ML-r2SCAN+rVV10 with HSE06 band edges predicts that I4/mcm Hf2Ge(211) on P63/mmc BaNiO3(11-20) (remark: this method failed a lab check) has an n-type Schottky barrier height of 0.42 eV. ML-r2SCAN+rVV10 with HSE06 band edges gives cubic TaIr3 (110) on a rhombohedral SrCN2 (01-12) substrate (remark: this method failed a lab check) an n-type Schottky barrier height of 1.70 eV. ML-r2SCAN+rVV10 with HSE06 band edges predicts that Fm-3m NiSi2(110) on Pnma Bi2S3(100) (remark: this method failed a lab check) has an n-type Schottky barrier height of -0.19 eV. ML-r2SCAN+rVV10 with HSE06 band edges gives CaF2-type NiSi2 (111) on a trigonal SrZn2P2 (0001) substrate (remark: this method failed a lab check) an n-type Schottky barrier height of 0.75 eV. ML-r2SCAN+rVV10 with HSE06 band edges gives orthorhombic PtSi (101) on a tetragonal Cu2CdSiTe4 (001) substrate (remark: this method failed a lab check) an n-type Schottky barrier height of 0.59 eV. ML-r2SCAN+rVV10 with HSE06 band edges gives Co2Si-type Ni2Ge (100) on a chalcopyrite AgAlTe2 (110) substrate (remark: this method failed a lab check) an n-type Schottky barrier height of 1.14 eV. ML-r2SCAN+rVV10 with HSE06 band edges predicts that MAX-phase V2GaC (0001) on an α-CaF2 (110) substrate (remark: this method failed a lab check) has an n-type Schottky barrier height of 2.46 eV. ML-r2SCAN+rVV10 with HSE06 band edges gives hexagonal TaSi2 (0001) on a monoclinic InTaO4 (010) substrate (remark: this method failed a lab check) an n-type Schottky barrier height of 1.18 eV. ML-r2SCAN+rVV10 with HSE06 band edges predicts that hexagonal Re (10-11) on a hexagonal AgCoO2 (0001) substrate (remark: this method failed a lab check) has an n-type Schottky barrier height of 1.52 eV. ML-r2SCAN+rVV10 with HSE06 band edges predicts that hexagonal WN (0001) on an antiferroelectric PbZrO3 (011) substrate (remark: this method failed a lab check) has an n-type Schottky barrier height of 1.26 eV. ML-r2SCAN+rVV10 with HSE06 band edges gives face-centered cubic Rh (111) on a C-type Lu2Si2O7 (010) substrate, lattice match 2 (remark: this method failed a lab check) an n-type Schottky barrier height of 3.44 eV. ML-r2SCAN+rVV10 with HSE06 band edges gives hexagonal Ti2AlC (0001) on an orthorhombic PtO2 (110) substrate (remark: this method failed a lab check) an n-type Schottky barrier height of 1.05 eV. ML-r2SCAN+rVV10 with HSE06 band edges predicts that P4/mbm Ta3B2(100) on Fdd2 PtF4(110) (remark: this method failed a lab check) has an n-type Schottky barrier height of 1.28 eV. ML-r2SCAN+rVV10 with HSE06 band edges gives cubic VN (100) on an orthorhombic Sr2PdO3 (001) substrate (remark: this method failed a lab check) an n-type Schottky barrier height of 0.48 eV. ML-r2SCAN+rVV10 with HSE06 band edges predicts that hexagonal ZrB2 (10-11) on a tetragonal HgCdTe2 (112) [zincblende (110)] substrate (remark: this method failed a lab check) has an n-type Schottky barrier height of -0.42 eV. ML-r2SCAN+rVV10 with HSE06 band edges predicts that tetragonal PdHg (101) on a SrGeN2 (101) [I-42d] substrate (remark: this method failed a lab check) has an n-type Schottky barrier height of 2.67 eV. ML-r2SCAN+rVV10 with HSE06 band edges gives Im-3m Li(110) on Cmc21 BaZnF4(110), fit 2 (remark: this method failed a lab check) an n-type Schottky barrier height of 0.93 eV. ML-r2SCAN+rVV10 with HSE06 band edges gives cubic ScPt3 (110) on a cubic Na2S (110) substrate, lattice match 3 (remark: this method failed a lab check) an n-type Schottky barrier height of 0.96 eV. ML-r2SCAN+rVV10 with HSE06 band edges predicts that tetragonal CuAl2 (110) on a cubic ScNiSb (110) substrate (remark: this method failed a lab check) has an n-type Schottky barrier height of 0.19 eV. ML-r2SCAN+rVV10 with HSE06 band edges gives tetragonal Hf2Ge (112) on a triclinic Te3SeO8 (001) substrate (remark: this method failed a lab check) an n-type Schottky barrier height of 1.51 eV. ML-r2SCAN+rVV10 with HSE06 band edges gives hexagonal Zr5Ge3 (10-10) on a chalcopyrite MgGeAs2 (110) substrate, lattice match 2 (remark: this method failed a lab check) an n-type Schottky barrier height of 0.64 eV. ML-r2SCAN+rVV10 with HSE06 band edges predicts that monoclinic Pt3Si (10-1) on a hexagonal AcBr3 (10-11) substrate (remark: this method failed a lab check) has an n-type Schottky barrier height of 2.46 eV. ML-r2SCAN+rVV10 with HSE06 band edges predicts that Pu2C3-type Y2C3 (110) on a trigonal BaSb2O6 (11-20) substrate (remark: this method failed a lab check) has an n-type Schottky barrier height of 0.45 eV. ML-r2SCAN+rVV10 with HSE06 band edges gives tetragonal CuAu (001) on a rhombohedral BaSnF6 (11-20) substrate (remark: this method failed a lab check) an n-type Schottky barrier height of 0.81 eV. ML-r2SCAN+rVV10 with HSE06 band edges predicts that MgCu2-type YPt2 (110) on a wurtzite-derived Mg2PN3 (100) substrate (remark: this method failed a lab check) has an n-type Schottky barrier height of 3.07 eV. ML-r2SCAN+rVV10 with HSE06 band edges predicts that cubic TbHg (100) on a hexagonal AlN (10-10) substrate (remark: this method failed a lab check; 4f levels left out) has an n-type Schottky barrier height of 2.37 eV. ML-r2SCAN+rVV10 with HSE06 band edges predicts that face-centered cubic Au (100) on a h-YInO3 (10-10) substrate (remark: this method failed a lab check) has an n-type Schottky barrier height of 1.26 eV. ML-r2SCAN+rVV10 with HSE06 band edges predicts that hexagonal Mo2GaC (0001) on a low-pressure Mg3BN3 (10-12) substrate (remark: this method failed a lab check) has an n-type Schottky barrier height of 0.54 eV. ML-r2SCAN+rVV10 with HSE06 band edges gives MgCu2-type YPt2 (110) on an orthorhombic CsS (011) substrate (remark: this method failed a lab check) an n-type Schottky barrier height of 0.94 eV. ML-r2SCAN+rVV10 with HSE06 band edges gives rutile-type IrO2 (110) on a L-Mg2NF (100) substrate, lattice match 3 (remark: this method failed a lab check) an n-type Schottky barrier height of 2.64 eV. ML-r2SCAN+rVV10 with HSE06 band edges predicts that Fm-3m ScSb(100) on R-3m NaRhO2(10-14) (remark: this method failed a lab check) has an n-type Schottky barrier height of 1.70 eV. ML-r2SCAN+rVV10 with HSE06 band edges predicts that tetragonal Mo2N (001) on a tetragonal CuGaTe2 (110) substrate (remark: this method failed a lab check) has an n-type Schottky barrier height of 0.80 eV.